Neural-network predictions (not calculations):

1. amorphous Si55Ti45 oxynitride with 22% N: ML-r²SCAN (remark: a learned potential made the glass) estimated band gap (tail states included) 2.1 eV
2. amorphous Ga–Si–As–Te (9 at.% Ga, 8 at.% Si, 49 at.% As and 34 at.% Te): ML-r2SCAN+D3 (remark: a learned potential made the glass) estimated electronic band gap ignoring tail states 1.2 eV
3. amorphous TaScLaOx (Ta:Sc:La = 45:28:27): ML-r²SCAN (remark: a learned potential made the glass) estimated band gap (tail states included) 3.9 eV
4. amorphous Al–Te–Se (22 at.% Al, 7 at.% Te and 71 at.% Se): ML-r2SCAN+D3 (remark: a learned potential made the glass) estimated electronic band gap ignoring tail states 1.4 eV
5. amorphous Ge–Si–As–Te–Se (17 at.% Ge, 11 at.% Si, 12 at.% As, 48 at.% Te and 12 at.% Se): ML-HSE06 (remark: a learned potential made the glass) estimated electronic band gap ignoring tail states 1.5 eV
6. amorphous Si-Y-Ta-O-N (cation ratio Si:Y:Ta = 70:23:7, N/(N+O) = 0.12): ML-HSE06 (remark: a learned potential made the glass) estimated band gap (tail states included) 4.7 eV
7. amorphous Ge–Se (22 at.% Ge and 78 at.% Se): ML-r2SCAN+D3 (remark: a learned potential made the glass) estimated electronic band gap ignoring tail states 1.8 eV
8. amorphous SiAlLaOx (Si:Al:La = 38:36:26): ML-HSE06 (remark: a learned potential made the glass) estimated band gap (tail states included) 5.6 eV
9. amorphous La55Se18Al16Ti11 oxide: ML-r²SCAN (remark: a learned potential made the glass) estimated band gap (tail states included) 3.6 eV
10. amorphous YSiScTiOx (Y:Si:Sc:Ti = 52:32:12:4): ML-HSE06 (remark: a learned potential made the glass) estimated band gap (tail states included) 5.0 eV
11. amorphous SiLaYOx (Si:La:Y = 76:16:8): ML-HSE06 (remark: a learned potential made the glass) estimated band gap (tail states included) 5.9 eV
12. amorphous La55Si32Ti13 oxynitride with 40% N: ML-r²SCAN (remark: a learned potential made the glass) estimated band gap (tail states included) 2.6 eV